Machine-learning estimates, not calculations

crystal; symmetry; case; method; remark; result
B1 MgO; -; germanium-sulfur pair (Ge_{Mg}–S_{O}); estimated hybrid DFT (HSE06); -; binding energy (positive if they attract) (Ge_Mg(0) + S_O(0) → Ge_Mg–S_O(0)) 0.68 eV
orthorhombic NiSi; Pnma; diffusion of the W_{Si}-V_{Si} complex; surrogate DFT (r2SCAN); -; migration barrier 1.83 eV
zincblende GaAs; F-43m; magnesium-manganese pair (Mg_{Ga}–Mn_{Ga}); ML-estimated hybrid DFT (HSE06); shallow levels aren't counted; transition level above valence band (-1/-2) 0.67 eV
hexagonal La2O3; P-3m1; Cd on La's site next to F on O's site; estimated hybrid DFT (HSE06); -; binding energy (positive if they attract) (between neutral defects) 4.64 eV
4H-SiC; P63mc; indium-nitrogen pair (In_{C}–N_{Si}); ML-predicted hybrid DFT (HSE06); -; binding energy (positive if they attract) (between neutral defects) 3.24 eV
o-HfO2; Pca21; scandium-tantalum pair (Sc_{Hf}–Ta_{Hf}); surrogate hybrid DFT (HSE06); shallow levels aren't counted; transition level above valence band (+1/0) 0.55 eV
zincblende GaSb; F-43m; diffusion of interstitial nitrogen, 1+ charge state; ML-DFT (r2SCAN); -; migration barrier 0.75 eV
h-BN; -; titanium-beryllium pair (Ti_{B}–Be_{i}); estimated hybrid DFT (HSE06); -; binding energy (positive if they attract) (Ti_B(+1) + Be_i(+2) → Ti_B–Be_i(+3)) -0.96 eV
α-quartz GeO2; -; silicon-yttrium pair (Si_{Ge}–Y_{Ge}); ML-hybrid DFT (HSE06); -; binding energy (positive if they attract) (Si_Ge(0) + Y_Ge(-1) → Si_Ge–Y_Ge(-1)) 0.2 eV
cubic Y2O3; Ia-3; zirconium-cobalt pair (Zr_{Y}–Co_{i}); ML-predicted hybrid DFT (HSE06); shallow levels aren't counted; transition level below conduction band (+1/0) 0.88 eV
corundum (Al2O3); -; boron-magnesium pair (B_{Al}–Mg_{Al}); estimated hybrid DFT (HSE06); -; binding energy (positive if they attract) (Fermi level at mid-gap) 0.21 eV
m-ZrO2; -; tungsten-cobalt pair (W_{Zr}–Co_{i}); ML-estimated hybrid DFT (HSE06); shallow levels aren't counted; transition level above valence band (+5/+4) 0.86 eV